| Crystal | Space group | Method | Electron effective mass [m_e] |
|---|---|---|---|
| Na3In(PaO4)2 | C2/m | ML-r2SCAN | 14 |